Surrogate-model predictions (not calculations).

Calculations on orthorhombic CaNH (space group No. 62) with ML-DFT-r2SCAN yield an estimated band gap of 2.73 eV. Calculations on tetragonal MgSi2BPd2Pt6 (space group No. 123) with ML-DFT-r2SCAN yield an estimated band gap of 0.00 eV. Calculations on orthorhombic InAsO4 (space group No. 62) with ML-DFT-r2SCAN yield an estimated band gap of 2.79 eV. With ML-DFT-r2SCAN, we obtain for K2PbP4O12 (space group I-4) an estimated band gap of 5.61 eV. With ML-DFT-r2SCAN, we obtain for trigonal Sm2In3SiSn2 (space group No. 164) (remark: 4f levels left out) an estimated band gap of 0.00 eV. With ML-DFT-r2SCAN, we obtain for hexagonal Hf2Zr7InN8Te (space group No. 187) an estimated band gap of 0.00 eV. Calculations on La3InPb17O50 (space group P4/mmm) with ML-DFT-r2SCAN yield an estimated band gap of 0.04 eV. Calculations on monoclinic Mg2Sn2P3N (space group No. 5) with ML-r²SCAN+rVV10 yield an estimated band gap of 1.35 eV.